Learned estimates of DFT results for materials that may not exist (not first-principles results).

Sc15Be11Ni2 (P4/mmm, #123) was studied in ML-DFT (r2SCAN), where its largest atomic moment equals 0.28 μB.
Within ML-r2SCAN+rVV10, KRbMnHgCuP (Pmc21, #26) is found to have a states at Fermi level of 0.19 per eV per atom.
Within ML-r2SCAN+rVV10 and r2SCAN, BeZnSe2 (Pmn21) is found to have a strongest infrared line's intensity of 377 km/mol.
ordered Sc7GaSb2.5As0.5 (P-62m, #189) was studied in ML-DFT (r2SCAN), where its reflectance (450 nm) equals 39 %.
Within ML-r2SCAN+rVV10, Y4GeAsTe2 (P2/m, #10) is found to have a volume of 27 Å³/atom.
SnCu3Sb4 (Amm2, #38) was studied in ML-r2SCAN+rVV10, where its unscreened plasma energy of free electrons equals 5.9 eV.
Within ML-r2SCAN+U and HSE06, Fe2AlAs3O12 (R-3c, #167) is found to have an ionic permittivity of 6.
YAu2AlO6 (Fmm2, #42) was studied in ML-hybrid DFT (HSE06), where its predicted band gap with spin-orbit coupling equals 2.9 eV.